# Values estimated by a neural network for possibly hypothetical materials (not calculations)

Compound & Method & Remark & Work of separation [J m⁻²] \\
\hline
film of manganese telluride (101̄0) on ruthenium diselenide (100) & ML-r2SCAN+rVV10 & this method failed a lab check & 0.83 \\